{"formula": "Cl8CsPb2Ti", "sg": "No. 21", "xc": "ML-HSE06", "predicted band gap [eV]": 2.67}
{"formula": "BC4LiN4", "sg": "No. 215", "case": "point defect V_N^0, under nitrogen-rich conditions", "xc": "ML-r2SCAN", "formation energy [eV]": 3.82}
{"formula": "Cs5(ON2)3", "sg": "Im-3m", "case": "(110) surface", "xc": "ML-RPBE", "adsorption energy of N by RPBE [eV]": 1.65}
{"formula": "CdCuGaSe3", "sg": "No. 8", "xc": "ML-r2SCAN", "shear modulus [GPa]": 23.4}
{"formula": "Cu(001) on SiO2(001) (α-cristobalite structure)", "xc": "ML-r²SCAN+rVV10 with HSE06 band edges", "electron barrier [eV]": 3.37}
{"formula": "CF6NbS", "sg": "No. 146", "xc": "ML-HSE06", "predicted band gap [eV]": 3.60}
{"formula": "(130)-oriented LiCl·H2O surface", "sg": "No. 63", "xc": "ML-r2SCAN", "surface energy [J/m2]": 0.23}
{"formula": "α-Ge3N4(10-10) grown on cubic ZnFe2O4(100)", "xc": "ML-r²SCAN+rVV10 with HSE06 band edges", "valence offset (film less substrate) [eV]": 0.41}
{"formula": "AsLiO3", "sg": "No. 161", "xc": "ML-r2SCAN", "electronic permittivity by r2SCAN": 4.20}
{"formula": "(20-21)-oriented Sn2Zr surface", "sg": "No. 180", "xc": "ML-r2SCAN", "work function [eV]": 4.02}
{"formula": "UP2Te7", "sg": "Fddd", "case": "(111) surface", "xc": "ML-r²SCAN+rVV10", "surface energy [J/m2]": 0.26}
{"formula": "BeO", "sg": "No. 136", "xc": "ML-HSE06, on the structure from r²SCAN", "electronic permittivity": 2.82}
{"formula": "amorphous Ta58Al28Si14 oxide", "xc": "an ML model of a learned potential", "density [g/cm³]": 5.29}
{"formula": "BeCuGaSe3", "sg": "No. 8", "case": "point defect Si_Ga, defect formation energy minimized over growth conditions", "xc": "ML-r²SCAN with HSE06 band edges", "remark": "further charges may be stable", "formation energy with Fermi level in mid gap [eV]": 1.07}
{"formula": "AlGa3P4", "sg": "No. 36", "xc": "an ML model of a calculation of effective masses (r²SCAN on HSE06's structure, without spin-orbit coupling)", "mean hole mass [mₑ]": 0.56}
{"formula": "(101)-oriented HoKMo2S8 surface", "sg": "No. 13", "case": "from the bulk band edges", "xc": "ML-r2SCAN", "remark": "4f levels left out", "ionization energy [eV]": 5.89}